Surrogate-model predictions

* I41/amd TiO2(101) on P2/c YTaO4(001): ML-predicted r2SCAN+rVV10 interfacial work of separation 1.29 J m⁻²
* I-42d CuPN2(100) on Pnma Sn2S3(001): ML-predicted r2SCAN+rVV10 interfacial work of separation 1.03 J m⁻²
* YZn(110) deposited on NbAs(001): ML-predicted r2SCAN+rVV10 interfacial work of separation 3.41 J m⁻²
* MnPd(001) deposited on ScRh3(100): ML-predicted r2SCAN+rVV10 interfacial work of separation 5.35 J m⁻²
* TbHg(111) deposited on La10Si8O3(10-10): ML-predicted r2SCAN+rVV10 interfacial work of separation 2 J m⁻²
* Pt(110) deposited on Bi12SiO20(110): ML-predicted r2SCAN+rVV10 (remark: this method failed a lab check: work of separation) interfacial work of separation 1.54 J m⁻²
* AgMg(110) on LaPO4(010) (monazite structure): ML-predicted r2SCAN+rVV10 (remark: this method failed a lab check: a work of adhesion's change between two substrates) interfacial work of separation 0.57 J m⁻²
* Ce(111) on TiSi-ended Ti5Si3(10−11) (Mn5Si3 structure): ML-predicted r2SCAN+rVV10 (remark: this method has passed no lab check, and failed one on pairs that react) interfacial work of separation 2.83 J m⁻²
* W2C(010) deposited on Nb5Se4(110): ML-predicted r2SCAN+rVV10 interfacial work of separation 2.77 J m⁻²
* ferroelectric orthorhombic HfO2(100) deposited on BAs(110): ML-predicted r2SCAN+rVV10 interfacial work of separation 0.98 J m⁻²
* P4/mbm Nb3Si2(110) on P63/mmc Er(0001): ML-predicted r2SCAN+rVV10 interfacial work of separation 3.66 J m⁻²
* Mo3Ga(110) deposited on tetragonal MoO2(100): ML-predicted r2SCAN+rVV10 interfacial work of separation 2.78 J m⁻²
* TiC(100) deposited on PdSi(111): ML-predicted r2SCAN+rVV10 interfacial work of separation 2.75 J m⁻²
* TaNi3(010) deposited on FeAs2(010): ML-predicted r2SCAN+rVV10 (remark: this method failed a lab check: work of separation) interfacial work of separation 3.17 J m⁻²
* Pm-3m YMg(100) on Pm-3n Nb3Pt(110): ML-predicted r2SCAN+rVV10 interfacial work of separation 3.85 J m⁻²
* P6322 Ni3N(0001) on Pm-3m VIr3(111): ML-predicted r2SCAN+rVV10 interfacial work of separation 5.46 J m⁻²
* P21/m TiS3(001) on Fm-3m KBr(100): ML-predicted r2SCAN+rVV10 interfacial work of separation 0.25 J m⁻²
* Co-terminated CoSi(111) (FeSi type) covered by RuAl(110): ML-predicted r2SCAN+rVV10 (remark: this method has passed no lab check, and failed one on pairs that react) interfacial work of separation 3.78 J m⁻²
* InGaAs2(001) [zincblende (100)] deposited on Ba2ZnO3(001): ML-predicted r2SCAN+rVV10 interfacial work of separation 1.23 J m⁻²
* Pm-3m HoTl(111) on Pm-3m YZn(111): ML-predicted r2SCAN+rVV10 interfacial work of separation 2.62 J m⁻²
* Fd-3m Bi2Ru2O7(111) on P63/mmc InSe(0001): ML-predicted r2SCAN+rVV10 (remark: this method failed a lab check: work of separation) interfacial work of separation 0.42 J m⁻²
* KMgH3(100) deposited on Cu3TaS4(100): ML-predicted r2SCAN+rVV10 interfacial work of separation 0.76 J m⁻²
* Fm-3m LiF(100) on Fm-3m NaF(100): ML-predicted r2SCAN+rVV10 interfacial work of separation 0.27 J m⁻²
* InPS4(100) deposited on InN(11-20): ML-predicted r2SCAN+rVV10 interfacial work of separation 0.71 J m⁻²